Machine-learning estimates, not calculations

Crystal & Symmetry & Case & Theory & Pair binding energy for ($\mathrm{In_{Ga}}$–$\mathrm{Mn_{i}}$)$^{×}$ from $\mathrm{In_{Ga}}^{×}$ + $\mathrm{Mn_{i}}^{×}$ (energy cost of separating the pair) [eV] \\
\hline
beta-Ga2O3 & C2/m & In on Ga's site next to interstitial Mn & estimated HSE & 0.06 \\